According to ML-r²SCAN+rVV10, amorphous hafnium aluminum yttrium oxynitride (Al/(Hf+Al+Y) = 0.15, Y/(Hf+Al+Y) = 0.11, N/(N+O) = 0.8) (remark: a learned potential made the glass) has a formation energy of -2.1 eV/atom. According to ML-r²SCAN+rVV10, amorphous In48As29Sn23 oxide (remark: a learned potential made the glass) has a formation energy of -1.8 eV/atom. At the ML-r²SCAN+rVV10 level, a-Ge₀.₇₆Ca₀.₂₄O₁.₇₆ (remark: a learned potential made the glass) shows a formation energy of -2.1 eV/atom. At the ML-DFT (r2SCAN) level, Cr₀.₄₈Hf₀.₃₁Al₀.₂₁ amorphous alloy (remark: a learned potential made the glass) shows a formation energy of 0.1 eV/atom. According to ML-r²SCAN+rVV10, a-Te₀.₇₈Ta₀.₂₂O₂.₁₁ (remark: a learned potential made the glass) has a formation energy of -1.6 eV/atom. According to ML-r²SCAN+rVV10, amorphous Ge44Sr29Sn27 oxide (remark: a learned potential made the glass) has a formation energy of -2.1 eV/atom. According to ML-r²SCAN+rVV10, a-Ta₀.₄₄Zn₀.₃₃W₀.₂₃O₂.₁₂ (remark: a learned potential made the glass) has a formation energy of -2.5 eV/atom. At the ML-DFT (r2SCAN) level, Ti₀.₇₆Ta₀.₁₂Mo₀.₀₇W₀.₀₅ amorphous alloy (remark: a learned potential made the glass) shows a formation energy of 0.1 eV/atom.